Machine-learning estimates, not calculations

According to estimated r2SCAN+rVV10, Pm-3m VRh3(100) on Fm-3m La(100) has a work of separation per unit area of 3.8 J m⁻².

According to estimated r2SCAN+rVV10, Fm-3m Ag(110)/Pbca HfO2(010) (remark: this method failed a lab check: work of separation) has a work of separation per unit area of 0.9 J m⁻².

At the estimated r2SCAN+rVV10 level, I4/mmm MoSi2(001)/Fm-3m Pb(111) shows a work of separation per unit area of 1.5 J m⁻².

According to estimated r2SCAN+rVV10, P6_3/mmc Os(10-10)/C2/m Y2Si2O7(110) (remark: this method failed a lab check: work of separation) has a work of separation per unit area of 1.3 J m⁻².

At the estimated r2SCAN+rVV10 level, Ni(001) on Si-terminated W5Si3-structured Mo5Si3(110) (remark: this method has passed no lab check, and failed one on pairs that react) shows an interface separation energy of 4.6 J m⁻².

At the estimated r2SCAN+rVV10 level, C2/m Ni3Sn4(100) on P63/mcm Sc5Si3(0001) shows a work of separation per unit area of 3.4 J m⁻².

According to estimated r2SCAN+rVV10, Pm-3m SrMg(100) on Fm-3m LiI(110) (remark: this method failed a lab check: work of separation) has a work of separation per unit area of 0.5 J m⁻².

At the estimated r2SCAN+rVV10 level, Pnma Na2S5(011)/Fm-3m CaO(100) shows a work of separation per unit area of 0.3 J m⁻².

According to estimated r2SCAN+rVV10, Cu3Au(111) on rock salt-structured NaF(001) (remark: this method failed a lab check: a work of adhesion's change between two substrates) has an interface separation energy of 0.4 J m⁻².

According to estimated r2SCAN+rVV10, I4_1md NbP(001)/Fm-3m BaSe(100) (remark: this method failed a lab check: work of separation) has a work of separation per unit area of 1.4 J m⁻².

At the estimated r2SCAN+rVV10 level, P-3m1 Ti2O(0001)/P6_3/mmc MoSe2(0001) (remark: this method failed a lab check: work of separation) shows a work of separation per unit area of 1.9 J m⁻².

According to estimated r2SCAN+rVV10, R-3c Al6Ge5(10-11)/Pnnm FeP2(001) has a work of separation per unit area of 2.3 J m⁻².

According to estimated r2SCAN+rVV10, Fm-3m Ac(100) on I4/mmm SnF4(001) (remark: this method failed a lab check: work of separation) has a work of separation per unit area of 6.5 J m⁻².

According to estimated r2SCAN+rVV10, Fm-3m Au(100) on C2/c SnNb2O6(100) (remark: this method failed a lab check: work of separation) has a work of separation per unit area of 0.8 J m⁻².

At the estimated r2SCAN+rVV10 level, CoAl(110) on MoC(10−10) (tungsten carbide structure) (remark: this method has passed no lab check, and failed one on pairs that react) shows an interface separation energy of 4.4 J m⁻².

At the estimated r2SCAN+rVV10 level, Pm-3m NbIr3(111) on P63/mmc CuS(0001) shows a work of separation per unit area of 2.5 J m⁻².